1. monoclinic Mn5BMoSO15 in C2/m: ML-r2SCAN+U+rVV10 T_MF 156 K
2. orthorhombic InGaB2O6 in Pbam: ML-r2SCAN estimated volume deformation potential of the minimum direct band gap -9.99 eV
3. triclinic C18H15Cl2N3O2 in P-1: ML-r2SCAN+rVV10 shifted to the HSE06 gap estimated onset–gap separation (E_onset − E_gap) 0.056 eV
4. orthorhombic Rb2MoSe4 (rubidium molybdenum selenide) in Pnma: ML-r2SCAN+rVV10 estimated smallest direct gap 1.20 eV